Machine-learning estimates, not calculations

compound	case	method	result
4H-SiC	magnesium substituting for silicon paired with substitutional nitrogen on the silicon sublattice	surrogate HSE06	defect-pair binding energy for Mg_Si(-2) + N_Si(+1) → Mg_Si–N_Si(-1) 1.65 eV
monoclinic HfO2	complex of a Mg atom occupying a Hf site and an extra, interstitial Fe atom	estimated HSE06	binding energy for Mg_Hf(-2) + Fe_i(+2) → Mg_Hf–Fe_i(0) 1.94 eV
α-Al2O3	complex of substitutional C on the Al sublattice and a Ni atom at an interstitial site	estimated HSE06	E_B (neutral) 2.69 eV